Learned estimates of DFT results for real and hypothetical materials (not calculations):

We ran ML-r2SCAN+rVV10 on Im-3m Na(111) on P212121 ZnO2H2(010) (remark: this method failed a lab check) and found that its interfacial work of separation is 1.03 J/m^2. We ran ML-DFT (r2SCAN) on the tetragonal ScPuPt$_2$ (100) surface [I$\bar{4}$, tetragonal] and found that its specific surface energy is 1.31 J/m^2. When the PdCoO$_2$/CdZnTe$_2$ (001) interface is calculated with ML-DFT (r2SCAN), the interface energy is -1.42 J/m^2. We ran ML-DFT (r2SCAN) on cubic SmAgGe [F$\bar{4}$3m, cubic] (remark: without LO-TO splitting) and found that its maximum zone-center phonon frequency (no LO-TO splitting) is 153 cm-1. We ran ML-r2SCAN with HSE06's shift on a-Al$_{15.3}$Ba$_{14}$Si$_{9.6}$La$_{4.8}$O$_{41.6}$N$_{14.6}$ (remark: a learned potential made the glass; this method failed a lab check) and found that its predicted Tauc gap is 4.01 eV. We ran ML-r2SCAN+rVV10 on the PbO (100)/Cu (100) interface (remark: this method failed a lab check) and found that its interfacial work of separation is 0.84 J/m^2. When V$_{\mathrm{S}}^{0}$ in tetragonal Cu$_{15}$AuB$_{16}$S$_{32}$ [P$\bar{4}$, tetragonal] (μ_S at the S-rich limit) is calculated with ML-r2SCAN+rVV10, the E$_f$ is 2.19 eV. We ran an ML model of the study of adsorption in HSE06 (starting from r2SCAN's structures) on the (111) surface of Ru4Pd5 [I4/mmm] and found that its DFT-HSE06 adsorption energy of atomic hydrogen is -0.74 eV.